Estimated by a model fitted to DFT

At the ML-predicted r2SCAN level, interstitial As in the +5 charge state in MgO (Fm-3m) (rock-salt) shows a kinetic barrier to long-range diffusion of 3.04 eV.
At the estimated HSE06 level, the first-neighbour pair formed by Ti on the Si sublattice and substitutional C on the Si site in 4H-SiC (remark: shallow levels aren't counted) shows a 0/-1 level, VBM-referenced of 2.83 eV.
At the ML-estimated HSE06 level, Sb on Si's site next to interstitial O in α-quartz SiO2 shows a binding energy (Fermi level at the conduction band's bottom) of -0.67 eV.
At the ML-HSE06 level, a C_N substitution paired with a Re_Ga substitution in hexagonal GaN shows a defect-pair binding energy for C_N(-1) + Re_Ga(0) → C_N–Re_Ga(-1) of 0.39 eV.
According to estimated HSE06, the nearest-neighbour pair of substitutional Sn on the Ge site and N substituting for O in hexagonal GeO2 has a charge-conserving binding energy for N_O(+1) + Sn_Ge(0) → N_O–Sn_Ge(+1) of 0.1 eV.
At the ML-predicted HSE06 level, an Ag atom occupying a Ga site next to C replacing a Ga atom in CuAu-I ordered InGaAs2 (P-4m2) (an ordered alloy) shows a binding energy (positive if they attract) (Ag_Ga(-2) + C_Ga(+1) → Ag_Ga–C_Ga(-1)) of 0.78 eV.
According to ML-estimated HSE06, Cl on the O site paired with Nb substituting for Zr in m-ZrO2 (remark: shallow levels aren't counted) has a thermodynamic charge transition level (+1/0) from the valence band of 4.07 eV.
According to ML-r2SCAN, Au(i) carrying total charge 0 in HfO2 (Pca21) (polar orthorhombic) has an energy barrier for diffusion (excluding formation) of 1.3 eV.